Predictions of a model fitted to DFT for materials that may not exist.

In3Fe3TaSi2O14 (P321), at 300 K by ML-r2SCAN+U -> lattice contribution to thermal conductivity in the isotopically pure limit 2.05 W m⁻¹ K⁻¹
Ni2FeAsO6 (R3), at 300 kelvin by ML-r2SCAN+U -> lattice contribution to thermal conductivity in the isotopically pure limit 13.9 W m⁻¹ K⁻¹